Machine-learning estimates, not calculations

crystal & method & remark & work of separation [J/m²] \\
\hline
P63/mmc AuSn(10-11) on Pbam Ru5Si3(010) & estimated r2SCAN+rVV10 & - & 2.57 \\
Ir(100)/NiO(100) junction & estimated r2SCAN+rVV10 & this method failed a lab check: work of separation & 1.61 \\
Ca₂SnO₄(010)/Al₄C₃(0001) junction & estimated r2SCAN+rVV10 & - & 1.99 \\
AlGaAs₂(100) [zincblende (110)]/tetragonal PbTiO₃(100) junction & estimated r2SCAN+rVV10 & - & 1.06 \\
LaRu₂(111)/MgSe₂(100) junction & estimated r2SCAN+rVV10 & this method failed a lab check: work of separation & 2.8 \\
P-6m2 MoC(10-10) on Pnma SrNbO3(010) & estimated r2SCAN+rVV10 & - & 3.41 \\
NiSb(10-10)/Ni₃B(001) junction & estimated r2SCAN+rVV10 & - & 2.97 \\
Fm-3m VN(100) on Pnma SrZnO2(001) & estimated r2SCAN+rVV10 & this method failed a lab check: work of separation & 1.61 \\
Pm-3m BaMoO3(110) on R-3 CaSnF6(01-12) & estimated r2SCAN+rVV10 & this method failed a lab check: work of separation & 1.35 \\
TaAs₂(10-1)/TaO₂(100) junction & estimated r2SCAN+rVV10 & - & 0.66 \\
P21/c HfO2(10-1) on F-43m LiZnN(100) & estimated r2SCAN+rVV10 & - & 1.89 \\
hexagonal C(0001)/NbAs(001) junction & estimated r2SCAN+rVV10 & - & 1.41 \\
Ba₂ZnSb₂(011)/rhombohedral Ga₂O₃(10-11) junction & estimated r2SCAN+rVV10 & - & 1.38 \\
YCuS₂(100)/cubic CdS(110) junction & estimated r2SCAN+rVV10 & - & 0.46 \\
P-3m1 Co2AlSi2(0001) on P63/mmc BaAgP(0001) & estimated r2SCAN+rVV10 & this method failed a lab check: work of separation & 0.92 \\
P63/mmc Hf2S(0001) on P63/mmc Ti3AlC2(0001) & estimated r2SCAN+rVV10 & - & 3.64 \\